Learned estimates of DFT results:

Calculations on amorphous Bi60As12Se14S14 with ML-r²SCAN+rVV10 (remark: a learned potential made the glass) yield a Young modulus of 28 GPa.
Calculations on amorphous Ca51Na29Co20 oxide with ML-r²SCAN+rVV10 (remark: a learned potential made the glass) yield a Young modulus of 58 GPa.
With ML-r²SCAN+rVV10, we obtain for a-W–Si–Te (18 at.% W, 7 at.% Si and 75 at.% Te) (remark: a learned potential made the glass) a Young modulus of 24 GPa.
Calculations on amorphous In42Sb6Te52 with ML-r²SCAN+rVV10 (remark: a learned potential made the glass) yield a Young modulus of 29 GPa.
Calculations on Fe–W–B amorphous alloy (76 at.% Fe, 6 at.% W and 18 at.% B) with ML-r2SCAN meta-GGA (remark: a learned potential made the glass; the modulus is about 15% above a fully relaxed glass's) yield a Young modulus of 174 GPa.
With ML-r2SCAN meta-GGA, we obtain for amorphous Ni61Al18B11Si10 (remark: a learned potential made the glass; the modulus is about 15% above a fully relaxed glass's) a Young modulus of 138 GPa.
Calculations on amorphous Al64Si16N11Sc9 oxide with ML-r²SCAN+rVV10 (remark: a learned potential made the glass) yield a Young modulus of 132 GPa.
With ML-r²SCAN+rVV10, we obtain for amorphous S93Zr7 oxide (remark: a learned potential made the glass) a Young modulus of 44 GPa.
Calculations on a-Ge–As–Te–Se (37 at.% Ge, 12 at.% As, 35 at.% Te and 16 at.% Se) with ML-r²SCAN+rVV10 (remark: a learned potential made the glass) yield a Young modulus of 25 GPa.
With ML-r²SCAN+rVV10, we obtain for a-Zn-In-Sn-O (cation ratio Zn:In:Sn = 67:18:15) (remark: a learned potential made the glass) a Young modulus of 104 GPa.
With ML-r²SCAN+rVV10, we obtain for a-Zr–B–N (40 at.% Zr, 6 at.% B and 54 at.% N, 2.603 g/cc) (remark: a learned potential made the glass) a Young modulus of 196 GPa.
Calculations on a-LuAlLaHfOx (Lu:Al:La:Hf = 37:25:24:14) with ML-r²SCAN+rVV10 (remark: a learned potential made the glass) yield a Young modulus of 111 GPa.
Calculations on amorphous Si95Ca5 oxynitride with 7% N with ML-r²SCAN+rVV10 (remark: a learned potential made the glass) yield a Young modulus of 78 GPa.
Calculations on amorphous Ni oxide with ML-r²SCAN+rVV10 (remark: a learned potential made the glass) yield a Young modulus of 109 GPa.
Calculations on W–Cu amorphous alloy (53 at.% W and 47 at.% Cu) with ML-r2SCAN meta-GGA (remark: a learned potential made the glass; the modulus is about 15% above a fully relaxed glass's) yield a Young modulus of 158 GPa.
With ML-r²SCAN+rVV10, we obtain for a-InGaNbSnOx (In:Ga:Nb:Sn = 45:27:17:11) (remark: a learned potential made the glass) a Young modulus of 108 GPa.
Calculations on a-La–As–Te–Se (40 at.% La, 24 at.% As, 18 at.% Te and 18 at.% Se) with ML-r²SCAN+rVV10 (remark: a learned potential made the glass) yield a Young modulus of 44 GPa.
Calculations on amorphous aluminum boron oxide (B/(Al+B) = 0.26) with ML-r²SCAN+rVV10 (remark: a learned potential made the glass) yield a Young modulus of 133 GPa.
Calculations on a-AlMgInHfOx (Al:Mg:In:Hf = 46:34:15:5) with ML-r²SCAN+rVV10 (remark: a learned potential made the glass) yield a Young modulus of 133 GPa.
Calculations on amorphous Si38In41Te21 with ML-r²SCAN+rVV10 (remark: a learned potential made the glass) yield a Young modulus of 48 GPa.
Calculations on a-ZrHfNbOx (Zr:Hf:Nb = 45:40:15) with ML-r²SCAN+rVV10 (remark: a learned potential made the glass) yield a Young modulus of 134 GPa.
With ML-r²SCAN+rVV10, we obtain for a-TaBiTiOx (Ta:Bi:Ti = 64:27:9) (remark: a learned potential made the glass) a Young modulus of 79 GPa.
With ML-r²SCAN+rVV10, we obtain for a-Y–As–Te–Se (18 at.% Y, 12 at.% As, 58 at.% Te and 12 at.% Se) (remark: a learned potential made the glass) a Young modulus of 25 GPa.
Calculations on amorphous zirconium lutetium oxide (Lu/(Zr+Lu) = 0.17) with ML-r²SCAN+rVV10 (remark: a learned potential made the glass) yield a Young modulus of 136 GPa.
With ML-r²SCAN+rVV10, we obtain for a-NbMgGaInOx (Nb:Mg:Ga:In = 66:16:12:6) (remark: a learned potential made the glass) a Young modulus of 81 GPa.
Calculations on amorphous Sb40As22S38 with ML-r²SCAN+rVV10 (remark: a learned potential made the glass) yield a Young modulus of 24 GPa.
With ML-r²SCAN+rVV10, we obtain for a-Ge–Si–Se–S (46 at.% Ge, 17 at.% Si, 19 at.% Se and 18 at.% S) (remark: a learned potential made the glass) a Young modulus of 49 GPa.
Calculations on Nb–Co–B amorphous alloy (76 at.% Nb, 13 at.% Co and 11 at.% B) with ML-r2SCAN meta-GGA (remark: a learned potential made the glass; the modulus is about 15% above a fully relaxed glass's) yield a Young modulus of 128 GPa.
Calculations on amorphous Si56Mg25La19 oxide with ML-r²SCAN+rVV10 (remark: a learned potential made the glass) yield a Young modulus of 82 GPa.
With ML-r²SCAN+rVV10, we obtain for amorphous Si78La22 oxide (remark: a learned potential made the glass) a Young modulus of 66 GPa.
Calculations on a-Zr–N (55 at.% Zr and 45 at.% N) with ML-r2SCAN meta-GGA (remark: a learned potential made the glass; the modulus is about 15% above a fully relaxed glass's) yield a Young modulus of 183 GPa.
Calculations on a-AlBGeOx (Al:B:Ge = 66:28:6) with ML-r²SCAN+rVV10 (remark: a learned potential made the glass) yield a Young modulus of 123 GPa.